Properties predicted by machine learning for materials that may not exist (not simulated directly).

* SrLaSbTe (space group R3m), Zr on La's site: ML-r²SCAN+rVV10 with HSE06 band edges (remark: further charges may be stable) transition level above valence band (+1/0) 0.87 eV